Surrogate-model predictions

With ML-estimated HSE06, we obtain for Mg on Ga's site next to interstitial Cl in wurtzite GaN (P63mc) an E_bind for Mg_Ga[1-] + Clᵢ[1-] -> (Mg_Ga-Clᵢ)[2-] (positive means attraction) of 0.17 eV. With ML-estimated HSE06, we obtain for Ge on Al's site next to I on O's site in alpha-Al2O3 (R-3c) an E_bind for Ge_Al[1+] + I_O[1+] -> (Ge_Al-I_O)[2+] (positive means attraction) of -0.13 eV. With ML-HSE06, we obtain for a nickel interstitial complexed with a vanadium interstitial in 4H-SiC an E_bind for Niᵢ[0] + vanadiumᵢ[1+] -> (Niᵢ-vanadiumᵢ)[1+] (positive means attraction) of 0.94 eV. Calculations on a copper dopant on a hafnium site complexed with a magnesium dopant on a hafnium site (Cu_Hf–Mg_Hf) in o-HfO₂ (Pca2₁, no. 29) with surrogate HSE06 yield an E_bind for Cu_Hf[0] + Mg_Hf[0] -> (Cu_Hf-Mg_Hf)[0] (positive means attraction) of 1.45 eV. Calculations on a substitutional palladium impurity complexed with a cobalt interstitial (Pd_Si–Coᵢ) in diamond cubic Si with surrogate HSE06 yield an E_bind for Pd_Si[0] + Coᵢ[1+] -> (Pd_Si-Coᵢ)[1+] (positive means attraction) of 0.6 eV. Calculations on a tin dopant on a boron site complexed with a tungsten dopant on a boron site (Sn_B–W_B) in h-BN (P6₃/mmc, no. 194) with estimated HSE06 yield an E_bind for Sn_B[1+] + W_B[1+] -> (Sn_B-W_B)[2+] (positive means attraction) of -0.35 eV. Calculations on a lanthanum dopant on an aluminum site complexed with a phosphorus dopant on a nitrogen site (La_Al–P_N) in 2H-AlN with surrogate HSE06 yield an E_bind for La_Al[0] + P_N[2+] -> (La_Al-P_N)[2+] (positive means attraction) of 1.03 eV. With ML-HSE06, we obtain for an antimony dopant on a silicon site complexed with a lithium interstitial (Sb_Si–Liᵢ) in alpha-quartz SiO₂ an E_bind for Fermi energy at mid-gap (positive means attraction) of -0.01 eV.